Machine-learning estimates, not calculations

Within ML-estimated HSE06, a defect pair of a Ca atom occupying a Zr lattice site and a B atom occupying a Zr lattice site in baddeleyite (zirconia) (remark: shallow levels aren't counted) is found to have a transition level above valence band (0/-1) of 1.01 eV. Within estimated HSE06, a defect pair of a Ga atom occupying a Si lattice site and an Au atom occupying a Si lattice site in 4H-silicon carbide (remark: shallow levels aren't counted) is found to have a transition level above valence band (0/-1) of 0.57 eV. Sn on B's site next to interstitial Cl in cubic BAs (F-43m) was studied in surrogate HSE06 (remark: shallow levels aren't counted), where its transition level above valence band (+1/0) equals 0.58 eV. Within ML-HSE06, a defect pair of a Mg atom occupying a Ga lattice site and a Fe atom occupying an In lattice site in monoclinic IGZO (P2/m, no. 10) (atomically ordered alloy) (remark: shallow levels aren't counted) is found to have a transition level above valence band (0/-1) of 0.78 eV. Within surrogate HSE06, a defect pair of a Li atom occupying a Si lattice site and a Ga atom occupying a Si lattice site in low quartz (silica) (remark: shallow levels aren't counted) is found to have a transition level above valence band (+1/0) of 1.24 eV. A defect pair of the Al vacancy and a Li atom occupying an Al lattice site in rhombohedral lanthanum aluminate (R-3c, no. 167) was studied in ML-predicted HSE06 (remark: shallow levels aren't counted), where its transition level above valence band (-4/-5) equals 1.74 eV. A defect pair of a Ti atom occupying a Ga lattice site and a Ta atom occupying a Ga lattice site in gallium nitride was studied in estimated HSE06 (remark: shallow levels aren't counted), where its transition level above valence band (+2/+1) equals 2.3 eV. Ta on Be's site next to Y on Be's site in wurtzite BeO (P63mc) was studied in ML-estimated HSE06 (remark: shallow levels aren't counted), where its transition level above valence band (+1/0) equals 6.69 eV.